Estimates, from a fitted model

Columns: ML-estimated band gap [electronvolts]; ML-estimated atomic volume Ω [Å³ per atom]
ErCd2CoS5 is 1.50 21
Rb3PrSc2As2P2 is 0.95 30
Ag0.01Tl0.99PrTe2 is 0.94 35
MgGa2Te4 is 1.80 31
SnZr0.4Hf0.6Se3 is 0.91 26
Ca3Ir2O7 is 0.27 12.2
ZnF1.88H0.12 is 7.25 11.3
Tl2CdPbS4 is 1.35 25
C0.97Si0.03 is 4.77 6.2
BaLu6Pb7O24 is 2.53 13.5
Yb2Te3 is 0.86 32
Al0.93B0.07As is 2.06 22
BaTiS2.7Se0.3 is 0.37 23
KIn5Cu4Te12 is 0.79 31
ZrGeTe3 is 0.42 29
Nd2MgMnO6 is 2.39 11.4
InCl3 is 5.10 27
Cd0.25Zn0.75Cr2S4 [Fd-3m] is 1.65 18.1
K4Ba0.99Sr0.01Ge3O9 is 4.57 17.4
Na0.6K0.4LaH2Se2O9 is 4.97 13.6
AgAlSnS4 is 2.32 23
VNO is 1.30 11.3
Ba2ZnCu2(SiO)2 is 1.09 18.2
Mn3Si2SeO10 is 3.49 12.2
HfSi4Au12C12 is 1.20 14.9
Tl1.88Na0.12TeS3 is 1.64 28
Si0.04LiSn0.96TaS4 is 1.51 21
CSeO3 is 4.48 13.7
Cs2Ba2I3Cl3 is 5.84 41
Mn0.46Zn0.54GeN2 is 2.65 11.9
TiPbS3 is 0.91 22
KBaAsS4 is 2.93 28